Surrogate-model predictions for known or invented materials

Q: What does ML-r²SCAN+rVV10 give for F$\bar{4}$3m CdTe(110) on Pm$\bar{3}$m KZnF$_{3}$(110) (remark: this method failed a lab check)?
A: The work of interfacial separation is 0.43 J/m².

Q: What does ML-HSE06 on a learned potential's paths give for O migration by the vacancy mechanism in La3Ta2Bi3O14 (P-4c2) (charge: -2, path: the easiest)?
A: The activation barrier for hopping is 0.54 eV.

Q: What does ML-r²SCAN+rVV10 give for amorphous Ta43Si32Rb25 oxide (remark: a learned potential made the glass)?
A: The mass density is 5.14 g cm⁻³.

Task: estimate the ML-r²SCAN with hybrid band edges result for a-Ti$_{0.9}$Y$_{0.1}$O$_{1.95}$/4H-SiC (remark: a learned potential made the glass; this method failed a lab check).
Answer: CBM of Ti$_{0.9}$Y$_{0.1}$O$_{1.95}$ relative to 4H-SiC -0.43 eV

Task: estimate the ML-r²SCAN with HSE06's shift result for 80HfO$_{2}$·20SiO$_{2}$ glass (remark: a learned potential made the glass; this method failed a lab check).
Answer: predicted Tauc bandgap E$_{g}$ 5.65 eV

Q: What does ML-HSE06 + spin-orbit coupling give for a Hg$_{0.125}$Cd$_{0.875}$S$_{0.5625}$Te$_{0.4375}$/ZnCdTe (Zn content 56.25%) heterostructure on a (001) GaAs substrate (remark: this method failed a lab check)?
A: The CBM of Zn$_{0.5625}$Cd$_{0.4375}$Te relative to Hg$_{0.125}$Cd$_{0.875}$S$_{0.5625}$Te$_{0.4375}$ is 0.79 eV.

Q: What does ML-DFT-r2SCAN give for an Y$_{5}$Si$_{3}$ contact to F-terminated diamond(111)?
A: The interfacial energy is -5.22 J/m².

Q: What does ML-HSE06 on a learned potential's paths give for W diffusion via vacancies in monoclinic lithium dysprosium double tungstate (LiDyW$_{2}$O$_{8}$) (P2/c, #13) (ion charge: 2, path: the easiest)?
A: The activation barrier for hopping is 2.06 eV.